SrPbSIF (P4/nmm), interstitial H; an ML model of the study of a defect (r²SCAN, against HSE06's band edges) (remark: further charges may be stable); defect formation energy at mid-gap under the most favorable growth conditions: 1.54 eV